Estimated by a model fitted to DFT

Formula, Space group, Case, Method, Remark, Result
diamond cubic Si, Fd-3m, substitutional Au on the Si site with Au at a site normally held by Si as its nearest neighbour, ML-HSE06, shallow levels aren't counted, transition level above valence band (0/-1) 0.67 eV
α-quartz SiO2, -, Br(O) diffusing via V(O) in charge state +3, ML-predicted r2SCAN, -, long-range migration barrier 3.65 eV
zinc-blende SiGe, F-43m, "complex of the Si vacancy and a C interstitial, an ordered alloy", estimated HSE06, -, "energy lowering upon pairing, v_Si(-2) + C_i(0) → v_Si–C_i(-2) 2.26 eV"
"Hf0.5Zr0.5O2 in hafnia's polar orthorhombic form, with Hf and Zr in alternate (001) planes", -, Sr_Zr substitution beside an Al_Hf substitution, estimated HSE06, shallow levels aren't counted, ε(0/-1) referenced to the valence band edge 1.07 eV
monoclinic ZrO2, -, In on the Zr sublattice with Al at a site normally held by Zr as its nearest neighbour, surrogate HSE06, -, binding energy for Al_Zr(+1) + In_Zr(0) → Al_Zr–In_Zr(+1) 1.46 eV
zinc-blende GaSb, -, Hf on Ga's site next to Zn on Ga's site, ML-estimated HSE06, -, binding energy when E_F lies at the conduction band's bottom 0.25 eV
beta-Ga2O3, -, Cu_Ga substitutional defect and the Cl interstitial side by side, surrogate HSE06, shallow levels aren't counted, +2/+1 charge-state transition energy above the VBM 0.33 eV
WS2, -, "diffusing Li interstitials [+1], bulk 2H", ML-HSE06, -, migration energy 0.69 eV
monoclinic HfO2, -, interstitial C atom in the first coordination shell of the F-on-O substitution, ML-estimated HSE06, -, binding energy (positive if they attract) (Fermi level at mid-gap) -0.06 eV
wurtzite BeO, -, B on Be's site next to I on O's site, estimated HSE06, -, stabilization energy of the pair in B_Be(-1) + I_O(-1) → B_Be–I_O(-2) 3.92 eV
germanium, -, complex of O on the Ge site and substitutional Te on the Ge sublattice, ML-HSE06, -, binding energy (Fermi level at the valence band's top) 0.37 eV
InGaZnO4, P2/m, "La_Zn-Mg_Zn complex, an ordered alloy", ML-HSE06, -, binding energy (positive if they attract) (La_Zn(+1) + Mg_Zn(0) → La_Zn–Mg_Zn(+1)) 0.07 eV
4H-SiC, -, K interstitial beside an As_Si substitution, surrogate HSE06, -, association energy for As_Si(+1) + K_i(+1) + 2 e⁻ → As_Si–K_i(0) 0.27 eV
zinc-blende AlAs, -, "interstitial La atom, q = +3", ML-r2SCAN, -, rate-limiting migration barrier 1.56 eV
molybdenite (MoS2), P63/mmc, Hf substituting for Mo next to a Hf atom occupying a Mo site, ML-predicted HSE06, shallow levels aren't counted, transition level below conduction band (-2/-3) 0.25 eV
Si2N2O, Cmc21, "mobile interstitial Ta [0], orthorhombic", ML-predicted r2SCAN, -, diffusion barrier 0.94 eV
zinc-blende GaAs, F-43m, C_Ga-Na_Ga complex, surrogate HSE06, -, fixed-charge binding energy (q = 0) 1.01 eV
rock-salt ZrN, -, Cu_N-V_N pair, estimated r2SCAN, -, migration energy 3.56 eV
wurtzite AlN, -, Sn_Al-Li_i pair, estimated HSE06, -, binding energy with the Fermi level at the conduction band's bottom 1.22 eV
ZnTe, -, "diffusing Sr interstitials carrying total charge +2, zinc-blende", ML-estimated r2SCAN, -, long-range migration barrier 1.29 eV
wurtzite GaN, -, vacancy on the N sublattice as a nearest neighbour of a single F interstitial, ML-estimated HSE06, -, "complex binding energy, v_N(+1) + F_i(-1) → v_N–F_i(0) 1.72 eV"
BN, F-43m, "Co migration by the interstitial mechanism, zinc-blende, charge +1", ML-r2SCAN, -, activation energy for migration 1.6 eV
c-BAs, -, complex of C replacing an As atom and a Cl interstitial, ML-HSE06, -, "complex binding energy, C_As(-1) + Cl_i(+1) → C_As–Cl_i(0) 1.56 eV"
zinc-blende InP, -, Ta atom occupying an In site next to W at an In site, surrogate HSE06, -, charge-conserving binding energy for Ta_In(+2) + W_In(+1) → Ta_In–W_In(+3) -0.36 eV
cuprite Cu2O, -, Be_Cu-V_O pair, surrogate HSE06, -, complex binding energy for total charge +1 0.07 eV
Ag, -, "F in interstitial configuration, fcc", ML-predicted r2SCAN, -, energy barrier for diffusion (excluding formation) 0.43 eV
zincite (ZnO), -, Ga_Zn-Te_O complex, surrogate HSE06, -, binding energy (positive if they attract) (between neutral defects) 0.05 eV
C, Fd-3m, 1NN complex of an extra H atom between lattice sites with Fe at an interstitial site, ML-HSE06, shallow levels aren't counted, thermodynamic 0/-1 level above the valence band 5.14 eV
rutile SnO2, -, C on O's site next to interstitial Cl, estimated HSE06, shallow levels aren't counted, position of the +1/0 level above the VBM 2.38 eV
α-Al2O3, -, "W_int, q = +6", ML-estimated r2SCAN, -, energy barrier for diffusion (excluding formation) 5.01 eV
zinc-blende ZnSe, F-43m, one Mn atom in an interstitial position and one La atom in place of a host Zn atom side by side, estimated HSE06, shallow levels aren't counted, energy of the +1/0 transition above the valence band top 2.02 eV
zinc-blende GaP, F-43m, substitutional Cl on the P sublattice paired with Ti replacing a Ga atom, estimated HSE06, -, pair binding energy for a Fermi level at the conduction band's bottom 0.76 eV